Estimated by a model fitted to DFT

crystal & functional & remark & result \\
\hline
silicon diselenide (100) with a NbIr(100) overlayer & ML-predicted r2SCAN+rVV10 & this method failed a lab check: work of separation & work per unit area to separate the interface into two free surfaces 2.1 J/m2 \\
sodium chloride (100) with an iridium(100) overlayer & ML-predicted r2SCAN+rVV10 & this method failed a lab check: work of separation & work per unit area to separate the interface into two free surfaces 0.6 J/m2 \\
nickel monoaluminide (110) with a hafnium dihydride (112) overlayer & ML-predicted r2SCAN+rVV10 & - & work per unit area to separate the interface into two free surfaces 2.7 J/m2 \\
Ti3AlC(111) with an AuSn(0001) overlayer & ML-predicted r2SCAN+rVV10 & - & work per unit area to separate the interface into two free surfaces 3.1 J/m2 \\
potassium arsenide (0001) with a strontium carbonate (100) overlayer & ML-predicted r2SCAN+rVV10 & - & work per unit area to separate the interface into two free surfaces 0.5 J/m2 \\
barium hexafluoronickelate(IV) (11-20) with a molybdenum digermanide (001) overlayer & ML-predicted r2SCAN+rVV10 & this method failed a lab check: work of separation & work per unit area to separate the interface into two free surfaces 2.6 J/m2 \\
Fm-3m Pt(100) on F-43m ErAuSn(110) & ML-predicted r2SCAN+rVV10 & this method failed a lab check: work of separation & work per unit area to separate the interface into two free surfaces 4 J/m2 \\
P42/mnm Ti2N(110) on R-3m TlBiS2(0001) & ML-predicted r2SCAN+rVV10 & this method failed a lab check: work of separation & work per unit area to separate the interface into two free surfaces 1.8 J/m2 \\
Ba5Ta4O15(0001) with a monoclinic molybdenum dioxide (010) overlayer & ML-predicted r2SCAN+rVV10 & this method failed a lab check: work of separation & work per unit area to separate the interface into two free surfaces 0.5 J/m2 \\
lanthanum(001) on ζ-Fe2N-structured dimolybdenum carbide (111) & ML-predicted r2SCAN+rVV10 & this method has passed no lab check, and failed one on pairs that react & reversible work per unit area to separate the interface into two free surfaces 3.1 J/m2 \\
Pmmn Cu3Sn(100) on Pm-3m NbIr3(111) & ML-predicted r2SCAN+rVV10 & - & work per unit area to separate the interface into two free surfaces 4.1 J/m2 \\
platinum diarsenide (100) with a magnesium germanium phosphide (001) overlayer & ML-predicted r2SCAN+rVV10 & - & work per unit area to separate the interface into two free surfaces 1.7 J/m2 \\